crystal; symmetry; theory; remark; result
HfPd₁₂Al₃(001); P4/mmm, tetragonal; ML-r²SCAN; -; adsorption energy of NH₃ calculated with the r²SCAN functional -0.85 eV
Y₂O₃-doped SiO₂ glass (4.2 mol% Y₂O₃); -; ML-r²SCAN; a learned potential made the glass; estimated band gap E_g including band-tail states 5.08 eV
W3Sn on amorphous HfO2 with 2 O/nm² between them; -; ML-r²SCAN; "a learned potential made the glass; this method failed a lab check"; effective metal work function 4.42 eV
amorphous P11Se60Sb29; -; ML-r2SCAN with HSE06's shift; "a learned potential made the glass; this method failed a lab check"; estimated E_Tauc 1.33 eV
Ga2SbAs; I-42d; ML-r2SCAN+rVV10; -; isotropic average of the lattice thermal conductivity tensor at room temperature without isotopic disorder (phonon Boltzmann equation, r2SCAN meta-GGA) 23.1 W m⁻¹ K⁻¹
YScCo₂Cu₄O₁₀; P1̄, triclinic; ML-r²SCAN; -; m_h 3.7 m_0
ordered GeIn₁.₇₅Ga₀.₂₅; P1̄, triclinic; ML-r²SCAN; -; intraband plasma frequency 3.98 eV
ZnZrN(110); P4/nmm, tetragonal; an ML model of the study of adsorption in HSE06+D4 (starting from r2SCAN+rVV10's structures); -; CO adsorption energy (HSE06+D4) -1.52 eV
arsenic pentaselenide; Pccn, orthorhombic; ML-HSE06; -; estimated energy band gap 1.74 eV
BaBeTe₂; P3₁21, trigonal; ML-HSE06 with spin-orbit coupling where it matters, averaged at 300 K, over all directions; -; HSE06 mean hole effective mass m_h* 0.55 m_0
Sb₄₀Si₂₇As₂₀Ge₁₃ glass; -; ML-r2SCAN+D3; a learned potential made the glass; form. energy -0.02 eV per atom
idealized high-cristobalite gallium phosphate; -; ML-HSE06; -; estimated energy band gap 6.51 eV